{"formula": "β-Al1.5Ga0.5O3/β-Al0.5In0.25Ga1.25O3 on β-Ga2O3(010)", "xc": "an ML model of a dielectric-dependent hybrid with spin–orbit coupling", "remark": "this method failed a lab check", "CBO (second layer − the first layer) [eV]": -1.23}
{"formula": "crystalline V3TaN4/a-Al2O3", "xc": "ML-r2SCAN meta-GGA", "remark": "a learned potential made the glass", "work of separation W_sep without relaxation [J/m^2]": 1.36}
{"formula": "Ca3V2O8", "sg": "C2/c", "case": "(30-1) surface", "xc": "an ML model of the study of adsorption in HSE06 (starting from r2SCAN's structures)", "ΔE_F* (HSE06) [eV]": 0.97}
{"formula": "Ac4CIIrTe(11-20) slab", "sg": "P3m1, no. 156", "xc": "ML-r2SCAN meta-GGA", "work function [eV]": 2.72}